Estimates for ideal, clean interfaces

P-3m1 Zr5Te6(10-11) on Fm-3m LiI(110) / estimated r2SCAN+rVV10 (remark: this method failed a lab check: work of separation) / work of separation W_sep: 0.5 J/m²
P63/mmc PdTe(0001) on P42/nmc ZrO2(100) / estimated r2SCAN+rVV10 (remark: this method failed a lab check: work of separation) / work of separation W_sep: 1.1 J/m²